Rough figures, taken from calculations and perturbed at random

approximate HSE06 run on wurtzite GaN, C-on-N substitution immediately neighbouring a single Li interstitial (remark: the host may rearrange around C_N(+3)) finished: binding energy (positive if they attract) (Fermi level at the valence band's top) = 0.26 eV
approximate HSE06 run on monoclinic HfO2 in P21/c, complex of Mg at a Hf site and N replacing an O atom finished: binding energy for Mg_Hf(-2) + N_O(-1) → Mg_Hf–N_O(-3) = -0.89 eV
approximate HSE06 run on alpha-Al2O3 in R-3c, C on the O site finished: energy of the +3/+2 transition above the valence band top = 1.98 eV